Machine-learning estimates, not calculations

CuAu-I ordered InGaAs2 (space group P-4m2), Re on Ga's site next to Zr on Ga's site, an ordered alloy
functional: surrogate DFT-HSE06
remark: shallow levels aren't counted
transition level above valence band (+2/+1): 0.18 eV

Ge-I, Cu at an interstitial site next to a substitutional Sb atom (Cu_i–Sb_Ge)
functional: ML-predicted DFT-HSE06
remark: shallow levels aren't counted
transition level above valence band (+2/0): 0.64 eV

diamond (C), Li at an interstitial site next to a substitutional Al atom (Li_i–Al_C)
functional: ML-estimated DFT-HSE06
remark: shallow levels aren't counted
transition level above valence band (+1/0): 0.29 eV

α-Al2O3, Sr at the Al position next to Be at the Al position (Sr_Al–Be_Al)
functional: ML-estimated DFT-HSE06
remark: shallow levels aren't counted
transition level above valence band (+2/+1): 0.39 eV

beta-Ga2O3, F at an interstitial site next to La at the Ga position (F_i–La_Ga)
functional: ML-predicted DFT-HSE06
remark: shallow levels aren't counted
transition level above valence band (0/-1): 1.33 eV

ordered Hf0.5Zr0.5O2 (space group Pc, monoclinic), Te at the O position next to F at the O position (Te_O–F_O), long-range-ordered alloy
functional: ML-predicted DFT-HSE06
remark: shallow levels aren't counted
transition level above valence band (+1/-1): 4.98 eV

wurtzite AlN (space group P6_3mc, hexagonal), Li at an interstitial site next to Y at the Al position (Li_i–Y_Al)
functional: ML-predicted DFT-HSE06
remark: shallow levels aren't counted
transition level above valence band (+1/-1): 5.24 eV

β-Si3N4 (space group P63/m), Ca on Si's site next to interstitial vanadium (V, which isn't a vacancy)
functional: ML-predicted DFT-HSE06
remark: shallow levels aren't counted
transition level above valence band (0/-1): 3.49 eV

monoclinic HfO2, Si at the Hf position next to Sc at the Hf position (Si_Hf–Sc_Hf)
functional: estimated DFT-HSE06
remark: shallow levels aren't counted
transition level above valence band (+1/0): 0.5 eV

diamond cubic Si (space group Fd-3m, cubic), vanadium at an interstitial site next to Ni at an interstitial site
functional: ML-DFT-HSE06
remark: shallow levels aren't counted
transition level above valence band (+2/+1): 0.29 eV

CaF2 (space group Fm-3m), Be on Ca's site next to Si on F's site
functional: surrogate DFT-HSE06
remark: shallow levels aren't counted
transition level above valence band (+1/0): 5.05 eV

bixbyite In2O3 (space group Ia-3, cubic), Ca at the In position next to Br at the O position (Ca_In–Br_O)
functional: ML-DFT-HSE06
remark: shallow levels aren't counted
transition level above valence band (+3/+2): 0.42 eV